Predictions of a model fitted to DFT for possibly hypothetical materials.

With ML-PBEsol, we obtain for the tetragonal MgHg₂(110) surface in I4/mmm a work function φ of 4.04 eV.
With ML-r2SCAN+rVV10, we obtain for a dilute Ni solute in C in R-3m an E_sol relative to the pure solute element of 5.36 eV.
With ML-HSE06, we obtain for N replacing O (N_O) in monoclinic aluminium tantalate in C2/m (remark: further charges may be stable) an acceptor ionization energy (0/-) of 2.35 eV.
With ML-r2SCAN, we obtain for Na2Hg(SO4)2 in P6122 a G of 17.5 GPa.
With ML-HSE06, we obtain for N replacing O (N_O) in orthorhombic magnesium tellurite molybdate in P2₁2₁2 (remark: further charges may be stable) an acceptor ionization energy (0/-) of 1.33 eV.
With ML-r2SCAN, we obtain for a neutral S-site vacancy (V_S) in triclinic Na₇CePu₃Au₅S₁₂ in P1̄ (S-rich limit) a formation enthalpy of 2.74 eV.
Calculations on the monoclinic Hf₃Ta₆Ti₂V₉Si₄(111̄) surface in P2 with ML-r2SCAN+rVV10 yield a work function φ of 3.94 eV.
Calculations on Se replacing S (Se_S) in triclinic NiS₁₅ in P1̄ (in the growth limit that most favours this defect) with ML-r2SCAN+rVV10 with HSE06 band edges (remark: further charges may be stable) yield an E_form (EF at midgap) of 0.01 eV.